Predictions of a model fitted to DFT for real and hypothetical materials:

| Crystal | Space group | Case | Functional | Remark | Result |
|---|---|---|---|---|---|
| Nb$_{2}$BaNaO$_{6}$ | I$\bar{4}$m2 | - | ML-r2SCAN | - | plasma energy ħω_p 3.67 eV |
| Yb3Ge5 on Si(111), with segregated S | - | - | ML-r2SCAN with HSE06 band edges | this method failed a lab check | n-type Schottky barrier height 0.34 eV |
| body-centered cubic niobium | - | isolated Al impurity | ML-r2SCAN | - | solution energy referenced to the solute's elemental chemical potential -0.75 eV |
| a-GeSbTe (atomic ratio Ge:Sb:Te = 25:30:45) | - | - | ML-r2SCAN+rVV10 | a learned potential made the glass | modulus of elasticity in tension 26.2 GPa |
| AlVAcBaO$_{6}$ | P2$_{1}$ | - | ML-r2SCAN | - | formation energy per atom -3.27 eV/atom |
| film of CuZn (110) on Li-ended γ-LiAlO2-type LiAlO$_{2}$ (101) | - | - | ML-r2SCAN+rVV10 with HSE06 band edges | - | n-type Schottky barrier height 2.87 eV |
| HfAg$_{3}$NaS$_{4}$ | P$\bar{4}$3m | - | ML-r2SCAN | - | r2SCAN-BTE orientationally averaged lattice thermal conductivity at room temperature in the isotopically pure limit 0.75 W/m-K |
| Co$_{3}$Ge$_{2}$Nb$_{2}$O$_{12}$ | P$\bar{1}$ | (001) facet | ML-r2SCAN+U | - | valence band maximum below the vacuum level 6.40 eV |
| MgAs$_{2}$N$_{4}$ | R$\bar{3}$ | - | ML-HSE06 with spin-orbit coupling where it matters, averaged at 300 K, over all directions | - | avg. m$_{h}$* at the HSE06 level 2.17 m₀ |
| Mg$_{4}$YCa$_{3}$ | Immm | - | ML-r2SCAN | - | predicted band gap 0.00 eV |
| ordered ZnTe$_{0.5}$Se$_{0.5}$ | R3m | chromium-for-zinc substitution | ML-DD-RSH-CAM | further charges may be stable | (0/-) CTL above the VBM 1.37 eV |
| Al$_{2}$Co$_{3}$B$_{2}$ | Cmmm | Al–B exchange defect, charge: 0 | ML-r2SCAN | - | swap energy ΔE$_{swap}$ for two nearby atoms 2.34 eV |
| InPd$_{9}$Zr$_{2}$ | I4mm | Pd–In exchange defect, charge: 0 | ML-r2SCAN | - | swap energy ΔE$_{swap}$ for two nearby atoms 1.19 eV |
| SrCdHf2O6 | Pmn21 | - | ML-r2SCAN | - | hole effective mass 3.09 m₀ |
| cubic BaMoO$_{3}$ (110) grown on monoclinic Ba$_{3}$As$_{14}$ (010) | - | - | ML-r2SCAN+rVV10 | this method failed a lab check | work per unit area to separate the interface into two free surfaces 0.92 J/m2 |
| C$_{8}$H$_{18}$O$_{12}$U | P$\bar{1}$ | hydrogen vacancy defect, growth conditions giving the lowest defect formation energy | ML-r2SCAN with HSE06 band edges | further charges may be stable | formation energy ΔE$_{f}$ with the Fermi level at the center of the bandgap 1.37 eV |
| GaCa$_{6}$P$_{6}$N$_{15}$ | P2/c | - | ML-r2SCAN | - | static dielectric constant κ 16.7 |
| CuRbAsCl$_{3}$F$_{3}$ | R3 | - | ML-r2SCAN+rVV10 | - | m$_{e}$* 12.2 m₀ |
| rhombohedral KDyS$_{2}$ (10$\bar{1}$4) contacted by TiSi$_{2}$ (111) (Fddd) | - | - | ML-r2SCAN+rVV10 with HSE06 band edges | this method failed a lab check; 4f levels left out | n-type Schottky barrier height 1.08 eV |
| Ta2NbO7F | Cm | - | ML-r2SCAN | - | formation energy per atom -3.07 eV/atom |
| Hf$_{4}$Th$_{5}$S | Immm | (101) facet | ML-r2SCAN | - | E$_{surf}$ 1.29 J/m2 |
| pentacopper silicide (Cu$_{5}$Si) | P4/mmm | - | ML-r2SCAN | - | bulk modulus B 161 GPa |
| a-Zr–Sn–Hf–Ta–O (11.7 at.% Zr, 9.1 at.% Sn, 7.5 at.% Hf, 4.2 at.% Ta and 67.4 at.% O) | - | - | ML-r2SCAN with HSE06's shift | a learned potential made the glass; this method failed a lab check | predicted band gap energy by the Tauc method 4.47 eV |
| Ir2Ru8Rh3O26 | P42/mnm | (001) surface | ML-r2SCAN | - | workfunction 5.37 eV |